## NiSi2(110)/single-layer SnSe contact
ML-r2SCAN+rVV10 with HSE06 band edges results
remark: this method failed a lab check
electron Schottky barrier: 0.92 eV

## Ir6InB5 (C2/m)
ML-r2SCAN results
unscreened plasma frequency: 3.42 eV

## a-ZrO2 covered by largely disordered HfNi, interfacial oxygen 2 nm⁻²
ML-r2SCAN results
remark: a learned potential made the glass
unrelaxed interfacial separation energy per unit area: 4.58 J/m2

## O6H8N10 (P21/c)
ML-evGW0 results
predicted E_gap: 6.52 eV

## YNb14V7Os7Pb3 (I4mm)
ML-r2SCAN results
K0: 154 GPa

## Li3Y5Zr6Ge4N18 (Cmcm)
ML-HSE06 results
predicted E_gap: 0.15 eV

## CuZrTiTe5 (C2/m)
ML-r2SCAN+rVV10 results
formation energy per atom: -0.71 eV atom⁻¹

## a-Al39.6Si1.6O51.2N7.6
ML-r2SCAN+rVV10 results
remark: a learned potential made the glass
material density: 3.13 g/cm^3